# A fitted model's guesses for materials that may not exist (not first-principles results)

1. Zn3Si5As6 (R3): ML-r2SCANh (remark: without LO-TO splitting) highest phonon wavenumber at q = 0 (without LO–TO splitting) 456 cm^-1
2. Be7HgPo4Te4 (C2, No. 5), Fe interstitial (Fe_i): an ML model of the study of a defect (r2SCAN, against HSE06's band edges) (remark: further charges may be stable) ΔH_f of the defect at E_F = E_VBM + E_g/2 in its most favorable growth limit 2.62 eV
3. IrPSe (P2_1/c, No. 14), V_P migration, ion charge: 2, path: the easiest: ML-r2SCAN on a learned potential's paths diffusion energy barrier 2.47 eV
4. AgTaO3/KNbO3 on PrScO3(001): an ML model of a dielectric-dependent hybrid with spin–orbit coupling (remark: this method failed a lab check) hole barrier from AgTaO3 into KNbO3 0.36 eV